compound; space group; functional; surface energy [J/m^2]
PdNiZn3(110) surface; #107; ML-r2SCAN; 1.35
La10Zn2CuTe2Ru(201) surface; #55; ML-r2SCAN; 0.77